Rough figures, taken from calculations and perturbed at random.

The table lists the approximate r2SCAN meta-GGA work of separation with slabs frozen at the interface geometry for TiZr in contact with Al2O3 (remark: a learned potential made the glass) as about 3.93 J/m^2.
Estimated peak energy of the highest guest-atom jump for S migration by the vacancy mechanism in SnO2 (P42/mnm, rutile, on O's site, paired with a vacancy of O, charge +2) (approximate HSE06 hybrid DFT): 2.29 eV.
If approximate r2SCAN meta-GGA is used for the Rh Σ19(331) GB with co-segregated H (interstitial site 2) and Cl (large-volume substitutional site), the resulting energy of segregation per defect is -1.85 eV.
As for H in Au at 500 K, the grain boundary segregation free energy with approximate r2SCAN meta-GGA comes out at about -0.24 eV.
Evaluating the 3D migration barrier for Mg migration by the interstitial mechanism in In2O3 (Ia-3, bixbyite, charge +2) with approximate HSE06 hybrid DFT gives 0.4 eV.
The approximate HSE06 hybrid DFT result for the binding energy E_b (C_N (q = 0) + V_O (q = +2) ⇌ (C_N–V_O) (q = +2), energy cost of separating the pair) of the (V_O–C_N) defect complex in sinoite (Si2N2O) is 0.2 eV.
